Machine-learning estimates, not calculations

Substitutional F on the O site and a single In atom replacing Zr on neighbouring sites in Hf0.5Zr0.5O2 in hafnia's polar orthorhombic form, with Hf and Zr in alternate (001) planes was studied in estimated HSE06, where its charge-neutral pair binding energy equals 5.02 eV.